# Estimates from a network trained on simulations for materials that may not exist

When orthorhombic Mn₃RuF₅ (Cmc2₁) is calculated with ML-r2SCAN+U, the hole effective mass along the c axis is 5 m_e.

We ran ML-r2SCAN meta-GGA on Rb3Ca5WN4F11 (Pm) and found that its hole effective mass along the c axis is 7 m_e.